Within ML-r2SCAN+U, ZnFeMoO4 [Imma] is found to have a shear modulus of 60 GPa.

YNi2Si [P63/mmc] was studied in ML-r2SCAN, quasi-harmonic to first order, where its average linear CTE at room temperature (r2SCAN) equals 10.1 ppm/K.